Estimates, from a fitted model

For each compound: ML-estimated bulk modulus K [GPa]; ML-estimated atomic volume [Å^3]; ML-estimated energy of formation [eV/atom]; ML-estimated Debye temperature [K]; ML-estimated thermal conductivity [W/(cm K)]
NdCdTeO is 63 22.8 -2.02 210 0.0174
Ce₀.₉₈Nd₀.₀₂O₁.₉₅ is 206 13.33 -3.81 450 0.104
RbYb(FeP)₄ is 68 16.99 -0.73 340 0.0422
GdCI is 36.7 24.9 -1.00 180 0.060
SbRu₂ is 195 16.14 -0.07 300 0.088
Nd₆ScPO₁₂ is 137 14.91 -3.68 410 0.0157
K2AlCd2As3 is 33.0 26.7 -0.51 220 0.0135
CaB₃Au₂C₄N₇ is 29.2 16.64 -0.18 220 0.0268
BaB2C2 is 96 13.24 -0.36 560 0.234
Yb₂S₀.₂Se₀.₈O₂ is 120 16.32 -3.10 300 0.0274
ScNi₃N₃ is 200 10.02 -0.56 510 0.170
FeCuP is 142 11.99 -0.33 410 0.0480
Mg₀.₁Ga₁.₉O₃ (C2/m) is 185 10.45 -2.30 560 0.104
GaI is 19.9 32.8 -0.43 150 0.0113
CoMnMo is 198 12.92 -0.06 410 0.153
LaCo₂Ag is 84 18.40 -0.07 210 0.103
As₃In₂N is 61 21.5 -0.06 230 0.0354
Rb2CaC2O6 is 45.4 14.79 -2.23 340 0.0160
W₃Ni₂As is 283 13.69 -0.12 350 0.085
Pt₅Si₃ (P6₃/mcm) is 221 14.72 -0.65 270 0.254
BaMnH₉ is 27.2 9.97 -0.18 350 0.0224
Nd(IO₃)₃ is 47.4 15.62 -1.07 240 0.0114
Ag₂WSe₄ is 17.0 26.5 -0.25 140 0.0115
Ti₃SnSi₂ is 130 16.46 -0.67 510 0.094